# Output of a DFT surrogate for possibly hypothetical materials

Calculations on AlAs/Al0.75Ga0.25As0.75Sb0.25 on Al0.4375Ga0.5625As(001) with ML-HSE06 + SOC (remark: this method failed a lab check) yield a band offset VBM(AlAs) − VBM(Al0.75Ga0.25As0.75Sb0.25) of -0.64 eV.
With ML-r2SCAN and HSE06, we obtain for SnAl2O4 (space group #8) a static εr of 13.2.